Machine-learning estimates, not calculations

crystal & symmetry & case & method & remark & result \\
\hline
hexagonal La2O3 & - & V_O defect and substitutional Zn on the La site side by side & ML-estimated HSE06 & shallow levels aren't counted & thermodynamic charge transition level (+1/0) from the valence band 4.01 eV \\
HfZrO4 & Pc & Ge on Zr's site next to Ta on Hf's site, an ordered alloy & ML-estimated HSE06 & shallow levels aren't counted & E(-3/-5) − E_VBM 5.37 eV \\
wurtzite GaN & - & complex of the Nb-on-Ga substitution and the Li_i defect at nearest-neighbour separation & ML-HSE06 & shallow levels aren't counted & ε(+3/+2) − E_V 1.61 eV \\
ferroelectric orthorhombic HfO2 & - & extra Fe atom between lattice sites next to the Hf vacancy & ML-predicted HSE06 & shallow levels aren't counted & -1/-2 ionization level above the VBM 2.95 eV \\
β-Ga2O3 & - & nearest-neighbor pair of a Nb atom occupying a Ga site and B substituting for Ga & ML-estimated HSE06 & shallow levels aren't counted & +2/+1 level, VBM-referenced 2.88 eV \\
4H-SiC & - & Ni at an interstitial site in the first coordination shell of Ag at a site normally held by C & estimated HSE06 & shallow levels aren't counted & transition level above valence band (-2/-3) 2.97 eV \\
hafnon (HfSiO4) & - & 1NN complex of substitutional Ga on the Si site with the Re-on-Hf substitution & surrogate HSE06 & shallow levels aren't counted & +2/+1 level relative to the VBM 2.16 eV \\
h-BN & P63/mmc & Hf on B's site next to interstitial H & ML-HSE06 & shallow levels aren't counted & transition level above valence band (+2/0) 1.68 eV \\
bixbyite In2O3 & Ia-3 & nearest-neighbor pair of phosphorus on the oxygen site and copper substituting for indium & ML-predicted HSE06 & shallow levels aren't counted & E(+4/+3) − E_VBM 1.02 eV \\
bulk 2H-MoS2 & - & nearest-neighbour pair of a single Ta atom replacing Mo and La substituting for Mo & ML-estimated HSE06 & shallow levels aren't counted & ε(-1/-2) referenced to the valence band edge 0.8 eV \\
alpha-quartz SiO2 & P3221 & interstitial F and Cu at an interstitial site side by side & ML-HSE06 & shallow levels aren't counted & transition level for +1/0 relative to the VBM 2.53 eV \\
3C-GaP & - & nearest-neighbor pair of a Cu interstitial and substitutional Ta on the Ga sublattice & ML-HSE06 & shallow levels aren't counted & +1/0 ionization level above the VBM 1.79 eV \\
α-Al2O3 & R-3c & Ag on Al's site next to interstitial Mn & ML-HSE06 & shallow levels aren't counted & -2/-3 charge-state transition energy above the VBM 7.93 eV \\
rutile SnO2 & - & Ga_Sn-S_O pair & ML-HSE06 & shallow levels aren't counted & +3/+1 level relative to the VBM 1.44 eV \\
silicon & - & Ag on Si's site next to P on Si's site & surrogate HSE06 & shallow levels aren't counted & transition level above valence band (+1/0) 0.31 eV \\
sinoite (Si2N2O) & - & Re occupying one Si site and the P_Si substitutional defect side by side & surrogate HSE06 & shallow levels aren't counted & E(-3/-4) − E_VBM 6.49 eV \\
zinc-blende InP & - & single Sn atom replacing In paired with the N-on-P substitution at nearest-neighbour distance & ML-estimated HSE06 & shallow levels aren't counted & +1/0 level, VBM-referenced 1.26 eV \\
β-Si3N4 & - & nearest-neighbor pair of a V_N vacancy and substitutional Sc on the Si sublattice & ML-HSE06 & shallow levels aren't counted & (+2/0) level measured from the valence band maximum 1.06 eV \\
C & Fd-3m & interstitial Be next to interstitial Cu & estimated HSE06 & shallow levels aren't counted & thermodynamic charge transition level (+2/+1) from the valence band 1.3 eV \\
InGaZnO4 & P2/m & substitutional Sr on the Zn site directly beside Re substituting for Zn, an ordered alloy & ML-predicted HSE06 & shallow levels aren't counted & ε(+3/+2) referenced to the valence band edge 1.69 eV \\
monoclinic ZrO2 & P21/c & nearest-neighbor pair of niobium on the zirconium site and carbon in place of one zirconium atom & ML-HSE06 & shallow levels aren't counted & transition level above valence band (+2/+1) 0.63 eV \\
zinc-blende AlAs & F-43m & F atom at an interstitial site beside La on the Al site & ML-predicted HSE06 & shallow levels aren't counted & transition level above valence band (+1/-1) 0.55 eV \\
germanium & - & Te on Ge's site next to a vacancy of Ge & surrogate HSE06 & shallow levels aren't counted & energy of the 0/-1 transition above the valence band top 0.23 eV \\
quartz-type GeO2 & - & complex of a Hf_Ge substitution and interstitial Li & estimated HSE06 & shallow levels aren't counted & +1/-1 level relative to the VBM 4.81 eV \\